All values below are estimates from a machine-learned model of what the named method would give, not calculations or measurements. Some random noise has been added.

With exchange and correlation described by ML-estimated r2SCAN, the relaxed separation work for Ni(001) on rutile-type RuO2(110) with an amount of N equivalent to 0.15 ML where the two meet (remark: not checked against measurements) is about 1.8 J/m2.
For reference, the ML-estimated HSE06 pair stabilization energy (energy saved by combining two neutral defects into a neutral complex) for the nearest-neighbour pair of Ga substituting for Si and Y occupying one Si site in Si (Fd-3m) is 1.0 eV.
The value we adopt for the ML-estimated r2SCAN+rVV10 interfacial work of separation (both surfaces relaxed, impurity retained by the one that binds it more strongly) of a film of Zn(0001) on C-ended tungsten carbide-type WC(0001) with Cr at a coverage of 3/4 ML at the interface (remark: this method has passed no lab check, and failed one on pairs that react) is 2.6 J/m².
Within ML-estimated r2SCAN, the segregation energy for an extra Ag atom between lattice sites at the interface of Ge(111) with an overlayer of Ru (remark: an idealized interface) comes to about -2.0 eV.
In ML-estimated HSE06, the binding energy (drop in energy from two distant neutral defects to one neutral pair) associated with a single Zn atom replacing Ca directly beside one Al atom in an interstitial position in CaF2 (Fm-3m) is 2.8 eV.
Result for the In(101)/LaGaO3(120) (orthorhombic perovskite structure) interface with O impurities at 1.0e15 cm⁻² (remark: not checked against measurements), ML-estimated r2SCAN level, relaxed separation energy per unit area: 0.8 J/m².
For one Ta atom in an interstitial position with the C_i defect as its nearest neighbour in ZrSiO4 (I41/amd) (remark: all defects neutral), the pair binding energy at the ML-estimated HSE06 level of theory is 4.4 eV.
ML-estimated HSE06 | Ta at an interstitial site immediately neighbouring the Pt interstitial in 4H-SiC | pair dissociation energy (energy needed to split the neutral pair into isolated neutral defects) | about 3.2 eV
The relaxed interfacial work of separation for Au(111)/Ti-ended aluminium diboride-type TiB2(0001) with S at an areal density of 12.6 nm^-2 between film and substrate (remark: not checked against measurements), according to ML-estimated r2SCAN, is 0.89 J/m².
For the Ru_i defect at the Ni3Ge/Si(110) interface (remark: an idealized interface), we find the ML-estimated r2SCAN segregation energy (negative when the best interface site is more stable than a site inside the semiconductor) to be -1.89 eV.
We report the ML-estimated r2SCAN segregation energy (final minus initial energy as the dopant leaves the semiconductor interior for the best interface site) for the Ta interstitial at the boundary between Si(001) and a film of amorphous Sc0.6La0.4O1.5 (remark: an idealized interface; a learned potential made the glass) as -3.2 eV.
The ML-estimated HSE06 data give the defect-defect binding energy for one Cl atom in an interstitial position and an interstitial Nb atom on neighbouring sites in hexagonal La2O3 (remark: all defects neutral) as about 4.2 eV.
The predicted work of separation after relaxation for V(110) on rutile-type TiO2(100) with S at 9.9 atoms per nm² trapped beneath the film (remark: not checked against measurements), using ML-estimated r2SCAN, is about 0.08 J/m2.
The relaxed separation work (lower of the values for leaving the impurity on the film or on the substrate) for the Sn(100)-on-rock salt-type NbN(001) interface carrying Al at 1/2 monolayer coverage (remark: this method has passed no lab check, and failed one on pairs that react), according to ML-estimated r2SCAN+rVV10, is about 1.7 J/m2.
For reference, the ML-estimated HSE06 neutral binding energy (referenced to the two isolated neutral defects, positive if pairing is favoured) for the 1NN complex of the Li_i defect with the Sb-on-Zn substitution in ZnS is 1.0 eV.
Going by ML-estimated HSE06, the binding energy (separated minus paired, all defects neutral) for a single C interstitial adjacent to a single Co atom replacing Si in SiGe (F-43m) should be 1.9 eV.
